CaMo2O7 (Imma) by ML-HSE06 -> predicted VBM–CBM gap 4.21 eV